Surrogate-model predictions

## Fm-3m Co2FeAl(100) on Pm-3m ThRh3(100)
ML-estimated r²SCAN+rVV10 results
ideal work of separation: 5.97 J/m2

## InF₃(10-14) with a Mo₃Ge(100) overlayer
ML-estimated r²SCAN+rVV10 results
remark: this method failed a lab check: work of separation
ideal work of separation: 2 J/m2

## Mg₂NF(001) with a ThRh₃(110) overlayer
ML-estimated r²SCAN+rVV10 results
remark: this method failed a lab check: work of separation
ideal work of separation: 2.13 J/m2

## Al₃Sc(111) on ReO₃(110)
ML-estimated r²SCAN+rVV10 results
remark: this method has passed no lab check, and failed one on pairs that react
ideal work of separation: 2.01 J/m2

## TaAs₂(20-1) with a VNi₃(101) overlayer
ML-estimated r²SCAN+rVV10 results
ideal work of separation: 3.73 J/m2

## Pna21 CdP2(110) on Pmc21 AlGaN2(100) [wurtzite (11-20)]
ML-estimated r²SCAN+rVV10 results
ideal work of separation: 0.94 J/m2

## SrNbO₃(100) with a Hf₃Al₃C₅(0001) overlayer
ML-estimated r²SCAN+rVV10 results
ideal work of separation: 2.43 J/m2

## CuAu(110) with a WP₂(010) overlayer
ML-estimated r²SCAN+rVV10 results
ideal work of separation: 1.97 J/m2

## NdRhO₃(100) with a TiH₂(112) overlayer
ML-estimated r²SCAN+rVV10 results
remark: this method failed a lab check: work of separation
ideal work of separation: 3.55 J/m2

## P-3m1 TiS2(0001) on R-3m RbErO2(0001)
ML-estimated r²SCAN+rVV10 results
ideal work of separation: 0.47 J/m2

## I4/mmm NbPd3(112) on P-3m1 TiTe2(0001)
ML-estimated r²SCAN+rVV10 results
ideal work of separation: 1.56 J/m2

## RbNdS₂(10-14) with a PbSe(100) overlayer
ML-estimated r²SCAN+rVV10 results
ideal work of separation: 0.68 J/m2

## Na(110) with a ThSe(100) overlayer
ML-estimated r²SCAN+rVV10 results
ideal work of separation: 0.42 J/m2

## Hf₂Te(001) with a K(100) overlayer
ML-estimated r²SCAN+rVV10 results
ideal work of separation: 0.47 J/m2

## BiO₂(111) with a trigonal SiO₂(10-11) overlayer
ML-estimated r²SCAN+rVV10 results
ideal work of separation: 2.24 J/m2

## ThOSe(001) with a Fe₃O₄(100) overlayer
ML-estimated r²SCAN+rVV10 results
remark: this method failed a lab check: work of separation
ideal work of separation: 1 J/m2

## V₂AlC(10-10) with a Sn(100) overlayer
ML-estimated r²SCAN+rVV10 results
ideal work of separation: 1.67 J/m2

## YNiSb(110) with a Cs(110) overlayer
ML-estimated r²SCAN+rVV10 results
remark: this method failed a lab check: work of separation
ideal work of separation: 0.77 J/m2

## Pnma FeB(210) on Cmcm TiSi2(010)
ML-estimated r²SCAN+rVV10 results
ideal work of separation: 3.61 J/m2

## PbS(111) with a ZnTiO₃(0001) overlayer
ML-estimated r²SCAN+rVV10 results
ideal work of separation: 0.72 J/m2

## Ti₂AlC(0001) with a LaMg(110) overlayer
ML-estimated r²SCAN+rVV10 results
ideal work of separation: 2.62 J/m2

## Fm-3m Na2O(111) on Fd-3m Ge(100)
ML-estimated r²SCAN+rVV10 results
ideal work of separation: 0.4 J/m2

## P63/mmc Nb2GaC(10-10) on Fm-3m Pd(111)
ML-estimated r²SCAN+rVV10 results
ideal work of separation: 3.27 J/m2

## Mg(0001) on CaMoO4(001) (scheelite structure)
ML-estimated r²SCAN+rVV10 results
remark: this method failed a lab check: a work of adhesion's change between two substrates
ideal work of separation: 0.75 J/m2

## RbTmS₂(0001) with a Cu₂SiSe₃(010) overlayer
ML-estimated r²SCAN+rVV10 results
ideal work of separation: 0.27 J/m2

## MgH₂(110) with a CuAu(101) overlayer
ML-estimated r²SCAN+rVV10 results
remark: this method failed a lab check: work of separation
ideal work of separation: 1.14 J/m2

## hexagonal MoTe₂(0001) with an InTe(100) overlayer
ML-estimated r²SCAN+rVV10 results
remark: this method failed a lab check: work of separation
ideal work of separation: 0.34 J/m2

## Co(0001) on Sr-ended SrZrO3(010) (orthorhombic perovskite structure)
ML-estimated r²SCAN+rVV10 results
remark: this method failed a lab check: a work of adhesion's change between two substrates
ideal work of separation: 1.22 J/m2

## PtS(101) with a Nb₂Se(001) overlayer
ML-estimated r²SCAN+rVV10 results
remark: this method failed a lab check: work of separation
ideal work of separation: 1.39 J/m2

## Pnma Sb2S3(100) on Fm-3m SnTe(110)
ML-estimated r²SCAN+rVV10 results
ideal work of separation: 0.28 J/m2

## Mo(111) with a Gd₂BiO₂(001) overlayer
ML-estimated r²SCAN+rVV10 results
ideal work of separation: 3.08 J/m2

## Ru(0001) with an Y₂C(0001) overlayer
ML-estimated r²SCAN+rVV10 results
ideal work of separation: 3.65 J/m2